These calculated values have been blurred a little, so none is exact

* bixbyite Y2O3, nitrogen substituting for oxygen beside calcium at an yttrium site: approximate HSE06 binding energy for Ca_Y(-1) + N_O(+2) → Ca_Y–N_O(+1) 0.74 eV
* C (Fd-3m), nearest-neighbour pair of a single As atom replacing C and substitutional Mg on the C site: approximate HSE06 thermodynamic +1/0 level above the valence band 2.37 eV
* beta-Ga2O3 (C2/m), Ge atom occupying a Ga site beside substitutional C on the O sublattice: approximate HSE06 binding energy (positive if they attract) (C_O(-2) + Ge_Ga(+1) → C_O–Ge_Ga(-1)) 1.31 eV
* BN, +2 state of interstitial Ru, zinc-blende: approximate r2SCAN migration barrier (in all three dimensions) 4.34 eV
* GeO2, interstitial Ar atom in charge state 0, rutile: approximate r2SCAN long-range migration barrier (along [0 0 1]) 0.1 eV
* GaP (F-43m), As migration by the interstitial mechanism, zinc-blende, charge -1: approximate r2SCAN activation energy for migration (in all three dimensions) 1.62 eV
* Hf0.5Zr0.5O2 in hafnia's polar orthorhombic form, with Hf and Zr in alternate (001) planes, O vacancy next to F occupying one O site: approximate HSE06 transition level above valence band (+1/0) 5.06 eV
* Si3N4 (P63/m), Ag migration by the interstitial mechanism, β-phase, charge 0, unpaired electrons: 1: approximate HSE06 migration barrier (along [0 0 1]) 0.23 eV
* monoclinic ZrO2, F_i defect and one Ca atom in place of a host Zr atom side by side: approximate HSE06 (remark: Ca_Zr–F_i(-1) can rearrange into a lower defect; the host may rearrange around Ca_Zr–F_i(-1); Ca_Zr–F_i can rearrange into a lower defect; the host may rearrange around Ca_Zr(0); F_i can rearrange into a lower defect) pair binding energy at total charge -1 1.45 eV
* wurtzite AlN, one Be atom in place of a host Al atom immediately neighbouring Ca at a site normally held by Al: approximate HSE06 pair binding energy at total charge -1 0.34 eV
* zinc-blende CdTe (F-43m), H_i defect as a nearest neighbour of an empty Te lattice site: approximate HSE06 transition level for +1/-1 relative to the VBM 1.53 eV
* rhombohedral LaAlO3 (R-3c), one Hf atom in place of a host Al atom paired with an empty Al lattice site at nearest-neighbour distance: approximate HSE06 charge-neutral pair binding energy 4.11 eV
* monoclinic HfO2 (P21/c), Ba on Hf's site next to Ta on Hf's site: approximate HSE06 binding energy (positive if they attract) (Fermi level at mid-gap) 1.05 eV
* SnO (P4/nmm), S migration by the interstitial mechanism, tetragonal, charge 0: approximate r2SCAN energy barrier for diffusion (excluding formation) (within the (0 0 1) plane) 0.7 eV
* quartz (SiO2) (P3221), Ga on Si's site next to interstitial K: approximate HSE06 binding energy with pair and constituents neutral 7.66 eV
* Si2N2O (Cmc21), boron replacing a silicon atom: approximate HSE06 E(+1/0) − E_VBM 0.12 eV
* diamond cubic Si (Fd-3m), nearest-neighbor pair of substitutional nitrogen on the silicon sublattice and a B_Si substitution: approximate HSE06 ε(0/-1) measured down from the conduction band edge 0.39 eV
* α-GaN, C-on-Ga substitution and Ge on the Ga sublattice on neighbouring sites: approximate HSE06 ε(+2/+1) referenced to the valence band edge 2.76 eV
* zinc-blende SiGe, first-neighbour pair formed by P substituting for Si and a vacancy left by a missing Si atom, an ordered alloy: approximate HSE06 (remark: P_Si–v_Si(+1) can rearrange into a lower defect; P_Si–v_Si can rearrange into a lower defect) position of the +1/0 level above the VBM -0.49 eV
* ZnO, interstitial Be atoms, q = +2, wurtzite: approximate r2SCAN migration energy (within the (0 0 1) plane) 0.91 eV
* θ-Al2O3, nearest-neighbor pair of interstitial H and Si in place of one Al atom: approximate HSE06 binding energy, neutral complex from neutral partners 3.99 eV
* α-Ge, complex of As at a Ge site and substitutional P on the Ge sublattice: approximate HSE06 charge-conserving binding energy for As_Ge(+1) + P_Ge(+1) → As_Ge–P_Ge(+2) -0.1 eV
* 4H-SiC, complex of As substituting for Si and Cl substituting for C: approximate HSE06 transition level for 0/-1 relative to the VBM 2.78 eV
* hexagonal La2O3 (P-3m1), vacancy of La next to interstitial H: approximate HSE06 (remark: the host may rearrange around v_La–H_i(+1); the host may rearrange around v_La(0)) binding energy of the +1 complex 1.21 eV
* fluorite CaF2, substitutional La on the Ca site in the first coordination shell of the Ca monovacancy: approximate HSE06 E_C − ε(0/-1) 7.82 eV
* anatase (TiO2), Mg replacing a Ti atom next to a Mg atom occupying a Ti site: approximate HSE06 (remark: the host may rearrange around Mg_Ti–Mg_Ti(-1)) fixed-charge binding energy for Mg_Ti(-1) + Mg_Ti(0) → Mg_Ti–Mg_Ti(-1) 1.03 eV
* ZnTe, Al(Zn) diffusing via V(Zn) with charge -1, zinc-blende: approximate r2SCAN migration energy (in all three dimensions) 1.01 eV
* ZnS, interstitial Zr atom in charge state +2, zinc-blende: approximate r2SCAN migration enthalpy (in all three dimensions) 1.18 eV
* BeO (P63mc), vacancy-mediated In_Be (V_Be partner) carrying total charge -1, wurtzite: approximate HSE06 long-range migration barrier (within the (0 0 1) plane) 2.65 eV
* 2H-WSe2 (P63/mmc), N in place of one Se atom next to a V_Se vacancy: approximate HSE06 binding energy with pair and constituents neutral 0.37 eV
* bixbyite In2O3 (Ia-3), single Si atom replacing In paired with a single Ti atom replacing In at nearest-neighbour distance: approximate HSE06 defect-pair binding energy for Si_In(+1) + Ti_In(+1) → Si_In–Ti_In(+2) 0.2 eV
* molybdenite (MoS2) (P63/mmc), single Mo vacancy directly beside substitutional Ti on the Mo site: approximate HSE06 (remark: Ti_Mo–v_Mo(-3) may not be converged) location of ε(-2/-3) above the valence band edge 1.46 eV